Properties predicted by machine learning for possibly hypothetical materials (not first-principles results)

compound  space group  system  theory  remark  result
ZnGa2Se4  C2  -  ML-hybrid DFT (HSE06)  -  ε_inf 6.49
amorphous Ta0.69Hf0.31O2.345  -  -  ML-DFT (r2SCAN)  a learned potential made the glass  ε(0) 18.3
LaIn3Au2  P6/mmm  -  ML-DFT (r2SCAN)  -  Drude plasma frequency 4.82 eV
K3Mg2In3At2Br14  Pnna  -  ML-r2SCAN and r2SCAN+rVV10  -  εs 6.6
monolayer PtTe2 on Ni(110)  -  -  ML-r2SCAN+rVV10  -  work per unit area to rigidly separate the interface 2.00 J m⁻²
LaSeF (0001) with a SmRh (100) overlayer  -  -  ML-r2SCAN+rVV10  this method failed a lab check  separation work 1.71 J m⁻²
Tc3Ti on amorphous Al2O3 with 7 O/nm² between them  -  -  ML-DFT (r2SCAN)  a learned potential made the glass; this method failed a lab check  metal gate effective work function 5.01 eV
Sr2Y6In3GaCo5  C222  -  ML-DFT (r2SCAN)  -  incompressibility 54 GPa
Ti2NbO5  Pmn21  -  ML-r2SCAN+U  -  incompressibility 198 GPa
Be2V2O7  C2/m  Sn-for-vanadium substitution (Sn_V)  an ML model of the study of a defect (r2SCAN, against HSE06's band edges, with one trapped carrier's self-interaction removed)  further charges may be stable  defect formation energy at mid-gap under the most favorable growth conditions 2.47 eV
PdCu2Ag  Cmmm  -  ML-DFT (r2SCAN)  -  Drude plasma frequency 6.98 eV
amorphous Co91Zr9  -  -  ML-DFT (r2SCAN)  a learned potential made the glass  volumetric mass density 8.64 g/cm3